These calculated values have been blurred a little, so none is exact.

We report the approximate r2SCAN meta-GGA pairing energy (positive = bound) for Sc_Si^{-} + O_i^{0} ⇌ (Sc_Si–O_i)^{-} for the Sc_Si-O_i complex in 4H-CSi (P63mc) as 1.1 eV.
Entry for the B_Si-In_Si complex in diamond cubic Si (Fd-3m): approximate HSE06 hybrid DFT pairing energy (positive = bound) for Fermi energy at mid-gap = about -0.4 eV.
For the Cl_C-Mg_Si complex in 4H-CSi (P63mc), approximate r2SCAN meta-GGA gives the pairing energy (positive = bound) for Cl_C^{3+} + Mg_Si^{2-} ⇌ (Cl_C–Mg_Si)^{+} as about 3.79 eV.
The approximate HSE06 hybrid DFT prediction for the pairing energy (positive = bound) for Fermi energy at mid-gap of B on Ga's site next to Ca on Ga's site in wurtzite GaN (P63mc) is 0.12 eV.
According to approximate PBE0, the pairing energy (positive = bound) for Li_Zn^{-} + Va_In^{0} ⇌ (Li_Zn–Va_In)^{-} for the Li_Zn-Va_In complex in GaInO4Zn (P2/m, ordered alloy structure) (remark: the host may rearrange around Li_Zn–v_In(-1); Li_Zn–v_In can rearrange into a lower defect; the host may rearrange around v_In(0)) equals about 0.50 eV.
Checked the approximate HSE06 hybrid DFT pairing energy (positive = bound) for B_Si^{-} + Ti_Hf^{2-} ⇌ (B_Si–Ti_Hf)^{3-} for the B_Si-Ti_Hf complex in hafnon (HfO4Si) and got about -0.7 eV.
The predicted pairing energy (positive = bound) for Ge_Zr^{0} + Y_Zr^{-} ⇌ (Ge_Zr–Y_Zr)^{-} for the Ge_Zr-Y_Zr complex in monoclinic O2Zr, using approximate PBE0, is about 0.17 eV.
For the Pt_Si-Zn_Si complex in Si-I, the approximate r2SCAN meta-GGA pairing energy (positive = bound) for Pt_Si^{0} + Zn_Si^{-} ⇌ (Pt_Si–Zn_Si)^{-} is about 1.08 eV.
